{"formula": "a-Si–Sc–Ti–Ta–O–N (26.9 at.% Si, 3.6 at.% Sc, 3.2 at.% Ti, 2.1 at.% Ta, 50.7 at.% O and 13.5 at.% N)", "xc": "ML-DFT-r2SCAN", "remark": "a learned potential made the glass", "per-atom formation energy [eV atom⁻¹]": -2.54}
{"formula": "a-Si–Sc–O (28.5 at.% Si, 5.8 at.% Sc and 65.7 at.% O)", "xc": "ML-DFT-r2SCAN", "remark": "a learned potential made the glass", "per-atom formation energy [eV atom⁻¹]": -3.02}
{"formula": "a-SiAsSe (atomic ratio Si:As:Se = 5:12:83)", "xc": "ML-r2SCAN+D3", "remark": "a learned potential made the glass", "per-atom formation energy [eV atom⁻¹]": -0.01}
{"formula": "amorphous Ge32As29S39", "xc": "ML-r2SCAN+D3", "remark": "a learned potential made the glass", "per-atom formation energy [eV atom⁻¹]": -0.09}
{"formula": "amorphous Si86Mg10Y4 oxide", "xc": "ML-DFT-r2SCAN", "remark": "a learned potential made the glass", "per-atom formation energy [eV atom⁻¹]": -2.94}
{"formula": "amorphous Sb73La27 oxynitride with 22% N", "xc": "ML-DFT-r2SCAN", "remark": "a learned potential made the glass", "per-atom formation energy [eV atom⁻¹]": -1.85}
{"formula": "amorphous Sr69Y26Sc5 oxide", "xc": "ML-DFT-r2SCAN", "remark": "a learned potential made the glass", "per-atom formation energy [eV atom⁻¹]": -2.94}
{"formula": "a-GeAsSbS (atomic ratio Ge:As:Sb:S = 28:15:6:51)", "xc": "ML-r2SCAN+D3", "remark": "a learned potential made the glass", "per-atom formation energy [eV atom⁻¹]": -0.16}